K4Sb2O5 (Cm) | ML-HSE06 | high-frequency dielectric constant ε∞: 3.0